I migration by the vacancy mechanism in C6H4IN3 (P21/c) (charge: 2, path: the easiest) was studied in ML-r2SCAN on a learned potential's paths, where its migration barrier equals 1.0 eV.

Within ML-HSE06 on a learned potential's paths, Sr diffusing interstitially in Sr<sub>2</sub>Mn<sub>2</sub>OSe<sub>2</sub>F<sub>2</sub> (I4/mmm, tetragonal) (ion charge: 2, path: the easiest) is found to have a migration barrier of 0.8 eV.

Within ML-HSE06 on a learned potential's paths, La vacancy hopping in LaVO<sub>4</sub> (I4<sub>1</sub>/a, tetragonal) (ion charge: 3, path: the easiest) is found to have a migration barrier of 2.4 eV.

Within ML-r2SCAN on a learned potential's paths, Ba vacancy hopping in Ba<sub>4</sub>Mo<sub>3</sub>O<sub>10</sub> (I4/mmm, tetragonal) (ion charge: 2, path: the easiest) is found to have a migration barrier of 2.2 eV.

Sn migration by the vacancy mechanism in SnMgTe2 (R3m) (charge: 2, path: the easiest) was studied in ML-r2SCAN+rVV10 on a learned potential's paths, where its migration barrier equals 0.8 eV.

Sn diffusing interstitially in Tl<sub>4</sub>SnBi<sub>2</sub>Rh (R-3m, rhombohedral) (path: the easiest) was studied in ML-r2SCAN on a learned potential's paths, where its migration barrier equals 0.3 eV.

Within ML-r2SCAN on a learned potential's paths, Au vacancy hopping in Au<sub>3</sub>Ag (Pm-3m, cubic) (path: the easiest) is found to have a migration barrier of 0.5 eV.

Within ML-r2SCAN on a learned potential's paths, Mg migration by the interstitial mechanism in Ca6Mg16N (Im-3m) (path: the easiest) is found to have a migration barrier of 0.3 eV.

Within ML-r2SCAN on a learned potential's paths, Ga vacancy hopping in ordered GaAs<sub>0.875</sub>P<sub>0.125</sub> (F-43m, cubic) (ion charge: 3, path: the easiest) is found to have a migration barrier of 2.1 eV.

O migration by the vacancy mechanism in Ti2CoCu3O7 (Pmmm) (path: the easiest) was studied in ML-r2SCAN on a learned potential's paths, where its migration barrier equals 0.8 eV.

Zn vacancy hopping in ZnSi<sub>2</sub>O<sub>5</sub> (P-1, triclinic) (ion charge: 2, path: the easiest) was studied in ML-r2SCAN on a learned potential's paths, where its migration barrier equals 1.4 eV.

Within ML-r2SCAN on a learned potential's paths, B diffusing interstitially in Zr<sub>3</sub>SiB<sub>5</sub> (P-62m, hexagonal) (path: the easiest) is found to have a migration barrier of 0.7 eV.

Zn vacancy hopping in ZnSnAs<sub>2</sub> (I-42d, tetragonal) (ion charge: 2, path: the easiest) was studied in ML-r2SCAN+rVV10 on a learned potential's paths, where its migration barrier equals 1.7 eV.

Within ML-r2SCAN on a learned potential's paths, La migration by the vacancy mechanism in LaAg2TeO6 (P21/c) (charge: 2, path: the easiest) is found to have a migration barrier of 2.3 eV.

Within ML-r2SCAN on a learned potential's paths, K vacancy hopping in KAcW<sub>2</sub>O<sub>8</sub> (C2/m, monoclinic) (ion charge: 3, path: the easiest) is found to have a migration barrier of 1.2 eV.

Ba vacancy hopping in Ba<sub>2</sub>GaTaO<sub>6</sub> (P2<sub>1</sub>/c, monoclinic) (ion charge: 2, path: the easiest) was studied in ML-r2SCAN+U on a learned potential's paths, where its migration barrier equals 3.8 eV.